Estimated by a model fitted to DFT

Cs2PtCl6(110) deposited on Y2Ti2O7(110) was studied in ML-predicted r2SCAN+rVV10, where its work of separation W_sep equals 0.32 J/m2.